Q: What does ML-r²SCAN give for the a-SiO$_2$/a-HfO$_2$ heterostructure with a ternary oxide interlayer of 75 cation% Pr and 25 cation% Sr (remark: a learned potential made the glass; this method failed a lab check; the HfO2 is largely crystalline)?
A: The threshold shift is -0.80 V.